{"formula": "amorphous Y58Si42 oxynitride with 12% N", "xc": "ML-r²SCAN", "remark": "a learned potential made the glass", "formation energy per atom (ΔE_f) [eV atom⁻¹]": -3.21}
{"formula": "Pd3Hg(110) surface", "sg": "Pm-3m, #221", "xc": "ML-GGA-PBEsol", "surface energy per unit area [J/m2]": 1.52}
{"formula": "AlTaAs", "sg": "Immm, #71", "xc": "ML-r²SCAN", "predicted energy band gap [eV]": 0.00}
{"formula": "indium monoselenide", "sg": "C2/m, #12", "case": "substitutional chlorine on the selenium site, at the chemical potential limit most favorable to the defect", "xc": "ML-r²SCAN+rVV10 with HSE06 band edges", "remark": "further charges may be stable", "ΔH_f (E_F = E_VBM + E_g/2) [eV]": 0.33}
{"formula": "Sr3Ru5O12", "sg": "I41/acd, #142", "xc": "ML-r²SCAN+U", "electron effective mass m* [m_e]": 8.3}
{"formula": "Ta0.8Al0.2O2.3 gate dielectric on single-layer MoSe2", "xc": "ML-r²SCAN with hybrid band edges", "remark": "a learned potential made the glass; this method failed a lab check", "conduction band discontinuity (Ta0.8Al0.2O2.3 relative to MoSe2) [eV]": 0.79}
{"formula": "Sr5Al7Pd9Rh", "sg": "R3m, #160", "xc": "ML-r²SCAN", "intraband plasma frequency [eV]": 3.54}
{"formula": "hexagonal V2AlC(0001)/rhombohedral TlBiTe2(0001) stack", "xc": "ML-r²SCAN+rVV10", "remark": "this method failed a lab check", "work of interfacial separation [J/m2]": 2.02}
{"formula": "NaHfO3Cl", "sg": "P1, #1", "xc": "ML-r²SCAN+rVV10", "electron effective mass m* [m_e]": 1.59}
{"formula": "Co3SnS4(010) surface", "sg": "Pmn21, #31", "xc": "ML-RPBE", "COOH adsorption energy using the revised PBE functional of Hammer, Hansen and Nørskov [eV]": -0.11}
{"formula": "amorphous Hf77Zr19Al4 oxynitride with 33% N", "xc": "ML-r²SCAN+rVV10", "remark": "a learned potential made the glass", "formation energy per atom (E_form) [eV atom⁻¹]": -3.00}
{"formula": "Cu3Au3Ge2", "sg": "Pmmm, #47", "xc": "ML-r²SCAN", "intraband plasma frequency [eV]": 6.72}
{"formula": "Hf4Si2Ag5Se4S", "sg": "R-3m", "xc": "ML-r²SCAN+rVV10, from the Fermi surface", "mean plasma frequency [eV]": 3.09}
{"formula": "GaBO3 gate dielectric on InAs", "xc": "ML-r²SCAN with hybrid band edges", "remark": "a learned potential made the glass; this method failed a lab check", "conduction band discontinuity (GaBO3 relative to InAs) [eV]": 2.91}
{"formula": "Pr4Sc3Ag3Te3S9", "sg": "P-1, #2", "xc": "ML-HSE06 with spin-orbit coupling", "remark": "4f levels left out", "predicted energy band gap [eV]": 1.41}
{"formula": "Rb6MoP4", "sg": "P63mc", "case": "(11-20) surface, from the bulk band edges", "xc": "ML-r²SCAN+rVV10", "ionization potential [eV]": 1.98}
{"formula": "Ge3Zr5Ba8(01-12) surface", "sg": "R-3m, #166", "xc": "an ML model of the study of adsorption in HSE06+D4 (starting from r²SCAN's structures)", "energy change on oxygen adsorption using the HSE06 hybrid functional with Grimme's D4 dispersion [eV]": -2.79}
{"formula": "Mg4Rh3Ag", "sg": "I4mm, #107", "xc": "ML-r²SCAN", "intraband plasma frequency [eV]": 4.93}
{"formula": "Nb3Ta on amorphous HfO2 with 4.5 O/nm² between them", "xc": "ML-r²SCAN", "remark": "a learned potential made the glass; this method failed a lab check", "effective work function [eV]": 3.97}
{"formula": "BeCdSe2", "sg": "Pc, #7", "xc": "ML-r²SCAN+rVV10", "electron effective mass m* [m_e]": 0.195}
{"formula": "junction between InAs and In0.25Al0.75As0.3125Sb0.6875, pseudomorphic on Zn0.125Cd0.875Se(001)", "xc": "ML-HSE06+SOC", "remark": "this method failed a lab check", "barrier height for electrons going from InAs to In0.25Al0.75As0.3125Sb0.6875 [eV]": 1.32}
{"formula": "calcium", "sg": "Im-3m, #229", "case": "dilute Sn solute", "xc": "ML-r²SCAN", "heat of solution with respect to the pure elemental solute [eV]": -1.38}
{"formula": "rhombohedral RbHoS2(10-14)/monoclinic InTaO4(110) stack", "xc": "ML-r²SCAN+rVV10", "remark": "this method failed a lab check", "work of interfacial separation [J/m2]": 0.97}
{"formula": "amorphous Ni oxynitride with 48% N", "xc": "ML-r²SCAN", "remark": "a learned potential made the glass", "total dielectric constant (electronic + ionic)": 15.1}